## PrAuTe2 (Pbcm, No. 57), (100) surface plane, from the bulk band edges
ML-HSE results
remark: 4f levels left out
E_vac − E_VBM: 5.31 eV

## Sn(100) on top of Y2Si2O7(111)
ML-r2SCAN+rVV10 with HSE06 band edges results
barrier height ΦBn: 2.57 eV

## BaEuAm2Cl8 (P2/m)
ML-r2SCAN+rVV10 results
estimated Eg: 0.23 eV

## P-3m1 TiSe2(0001) on P63/mmc MoS2(0001)
ML-r2SCAN+rVV10 with HSE06 band edges results
remark: this method failed a lab check
barrier height ΦBn: 1.06 eV

## interface between Au3Ba and a-HfO2, interfacial oxygen 4.5 nm⁻²
ML-r²SCAN results
remark: a learned potential made the glass
W_sep (unrelaxed): 2.58 J/m²

## rhombohedral Al2O3(01-12) covered by SrF2(110)
ML-r2SCAN+rVV10 with HSE06 band edges results
Ev(SrF2) - Ev(Al2O3): -2.56 eV

## Mn2Al2SiMo2C (P6_3/mmc, No. 194), (10-12) surface plane
ML-RPBE results
RPBE adsorption energy of S: -1.99 eV

## Zn0.6875Cd0.3125Se0.8125Te0.1875/HgxMg1−xS (x = 0.0625) interface (substrate: AlP(001))
ML-HSE06 + spin-orbit coupling results
remark: this method failed a lab check
Ec(Hg0.0625Mg0.9375S) - Ec(Zn0.6875Cd0.3125Se0.8125Te0.1875): 0.33 eV